Machine-learning estimates, not calculations

{"compound": "Cmcm HfTe5(021) on Im-3m Mo(110)", "method": "estimated r2SCAN+rVV10", "work of separation [J/m^2]": 2.36}
{"compound": "P63/mmc PtSb(10-10) on P63/mmc Sr(10-11)", "method": "estimated r2SCAN+rVV10", "work of separation [J/m^2]": 1.94}
{"compound": "Pm-3m ThRh3(110) on Pm-3m Pd3Sn(111)", "method": "estimated r2SCAN+rVV10", "work of separation [J/m^2]": 3.43}
{"compound": "Pm-3m YbPd(111) on R-3c Al2O3(0001)", "method": "estimated r2SCAN+rVV10", "remark": "this method failed a lab check: work of separation", "work of separation [J/m^2]": 2.54}
{"compound": "α-B6O(10-11)/orthorhombic BaCO3(100) junction", "method": "estimated r2SCAN+rVV10", "work of separation [J/m^2]": 1.61}
{"compound": "emplectite BiCuS2(001)/rhombohedral RbLuS2(10-14) junction", "method": "estimated r2SCAN+rVV10", "work of separation [J/m^2]": 0.45}
{"compound": "anti-ThCr2Si2-type Gd2BiO2(001)/orthorhombic CaZrO3(001) junction", "method": "estimated r2SCAN+rVV10", "remark": "this method failed a lab check: work of separation", "work of separation [J/m^2]": 1.54}
{"compound": "orthorhombic MgTe2O5(001)/pyrochlore Ca2Nb2O7(110) junction", "method": "estimated r2SCAN+rVV10", "work of separation [J/m^2]": 0.52}
{"compound": "Fm-3m Co2MnGa(110) on I-42d CaGeN2(001)", "method": "estimated r2SCAN+rVV10", "remark": "this method failed a lab check: work of separation", "work of separation [J/m^2]": 2.43}
{"compound": "cubic Nb3Ge(111)/InSe(0001) [P63/mmc] junction", "method": "estimated r2SCAN+rVV10", "remark": "this method failed a lab check: work of separation", "work of separation [J/m^2]": 2.04}
{"compound": "Fm-3m ZrN(100) on Fm-3m NaCl(100)", "method": "estimated r2SCAN+rVV10", "remark": "this method failed a lab check: work of separation", "work of separation [J/m^2]": 0.39}
{"compound": "Im-3m Ta(110) on R-3 NiTiO3(0001)", "method": "estimated r2SCAN+rVV10", "remark": "this method failed a lab check: work of separation", "work of separation [J/m^2]": 2.53}